Estimated by a model fitted to DFT

cubic TmMg(100)/orthorhombic SrGd2O4(001) by ML-predicted r²SCAN+rVV10 (remark: this method failed a lab check: work of separation) → W_sep 1.81 J m⁻²
Pnma PtSi(101) on I4/mmm La2BiO2(103) by ML-predicted r²SCAN+rVV10 → W_sep 1.59 J m⁻²
triclinic Nb2Se9(010)/tetragonal BaZrN2(001) by ML-predicted r²SCAN+rVV10 → W_sep 0.69 J m⁻²
R32 Ni3S2(10-11) on Pm-3m LaMg(111) by ML-predicted r²SCAN+rVV10 → W_sep 2.76 J m⁻²
fcc Ni(111)/cubic CaSe(100) by ML-predicted r²SCAN+rVV10 (remark: this method failed a lab check: work of separation) → W_sep 1.28 J m⁻²
Li(110) on Al-ended AlB2(0001) (aluminium diboride structure) by ML-predicted r²SCAN+rVV10 (remark: this method has passed no lab check, and failed one on pairs that react) → W_sep 1.55 J m⁻²
fluorite-type HgF2(110)/cubic ScF3(100) by ML-predicted r²SCAN+rVV10 → W_sep 0.86 J m⁻²
Ir(001) on ZnAl2O4(001) (spinel structure) by ML-predicted r²SCAN+rVV10 (remark: this method failed a lab check: a work of adhesion's change between two substrates) → W_sep 1.24 J m⁻²
Ca(001) deposited on C(001) (diamond type) by ML-predicted r²SCAN+rVV10 (remark: this method failed its lab check) → W_sep 2.49 J m⁻²
rhombohedral LiPb(01-12)/tetragonal V8N(100) by ML-predicted r²SCAN+rVV10 → W_sep 2.45 J m⁻²
Pd(001) deposited on B-terminated CuAl2-structured W2B(001) by ML-predicted r²SCAN+rVV10 (remark: this method has passed no lab check, and failed one on pairs that react) → W_sep 4.44 J m⁻²
cubic PrB6(111)/hexagonal ScAl3C3(0001) by ML-predicted r²SCAN+rVV10 (remark: this method failed a lab check: work of separation) → W_sep 1.62 J m⁻²